ML-r²SCAN+U predicts that In2O6PSc (space group R3, No. 146) (temperature: 300 K) has an isotopically pure lattice thermal conductivity of 3.5 W/(m K).

ML-HSE06 with spin–orbit coupling predicts that the ZnO/Mg0.25Cd0.0625Zn0.6875O heterojunction grown on Cd0.125Zn0.875O(10−10) (remark: this method failed a lab check) has a hole barrier from the first layer into the second of 0.21 eV.

ML-r²SCAN with HSE06 band edges gives O on the As site (O_As) in AlAsSeZn (space group R3m, No. 160) (under the most favorable growth conditions for the defect) (remark: further charges may be stable) a formation energy with Fermi level in mid gap of 2.70 eV.

ML-r²SCAN gives PdSn on amorphous SiO2 (remark: a learned potential made the glass; this method failed a lab check) an effective work function of 4.30 eV.

ML-HSE06 with spin–orbit coupling predicts that the InxAl1−xAs (x = 0.4375)/Al0.4375Ga0.5625As0.375P0.625 heterojunction grown on InAs(110) (remark: this method failed a lab check) has a hole barrier from the first layer into the second of -0.11 eV.

ML-r²SCAN gives Cl3INa3Nb2SeTa (space group Cm, No. 8) an electronic permittivity by r2SCAN of 7.56.

an ML model of the study of adsorption in HSE06+D4 (starting from r²SCAN's structures) gives Pd3SZn5(010) surface (space group Cmcm, No. 63) an adsorption energy of F by HSE06+D4 of -0.36 eV.

ML-r²SCAN+rVV10 predicts that Al2HgTe4 (space group Pc, No. 7) has a hole mass of 0.69 m_e.